Values estimated by a neural network for real and hypothetical materials (not calculations):

compound	functional	result
BeS(110) (F-43m) covered by CaO₂H₂(0001) (P-3m1)	ML-r²SCAN+rVV10 with HSE06 band edges	valence band offset ΔEv (positive if lower in BeS) 1.1 eV
ZnTe(100) (F-43m) covered by Ca₂ZnN₂(001) (I4/mmm)	ML-r²SCAN+rVV10 with HSE06 band edges	valence band offset ΔEv (positive if lower in ZnTe) 0.3 eV
P3121 BaZnO2(10-12) on F-43m LiAlSi(110), fit 2	ML-r²SCAN+rVV10 with HSE06 band edges	valence band offset ΔEv (positive if lower in LiAlSi) -3.0 eV
Pmn21 Cu2ZnSiS4(010) on I4/mmm Ca4As2O(001)	ML-r²SCAN+rVV10 with HSE06 band edges	valence band offset ΔEv (positive if lower in Ca₄As₂O) -1.1 eV